Estimates, from a fitted model

# ML-estimated enthalpy of formation from the elements [eV/atom]; ML-estimated characteristic Debye temperature [kelvin]
MoS2O8 | -1.50 260
Pt7Ni | -0.01 260
Ta3P4 | -0.87 390
PrCdI3Br2 | -1.44 120
In0.3Pd1.7 (Pm-3m) | -0.29 270
LiH2BrCd | -0.64 200
MnCr2F6 | -2.80 350
CeAlP4 (P6/mmm) | -0.86 380
Y6O5 | -2.92 450
Ag3P | 0.03 200
CaPd11 | -0.18 280
Ho2Mg | -0.09 200
MnInRh2 | -0.50 290
PbRu3 | 0.29 250
Ti2Ag | -0.03 320
Au24Pt76 (Fm-3m) | 0.04 220
SCl6 | -0.29 150
GdMnNi | -0.27 250
Y5Mo24 | 0.02 340
BaSm2O4 (Pnma) | -3.56 360
AuGe | -0.01 180
Ta5B3 | -0.67 480
Co11.25Mo1.75 | 0.00 480
BaAg2F4 | -2.40 190
Ce3Ge2IO8 | -2.95 350
VCuI6H3O20 | -0.69 260
ScTe2 | -1.12 220
V3AgH4C4O2 | -0.60 450
Na3BCl6 | -1.77 230
YbTe4 (P4/mbm) | -0.75 160
LiFeRhWO6 | -1.81 400
Rb3BF6 | -3.12 230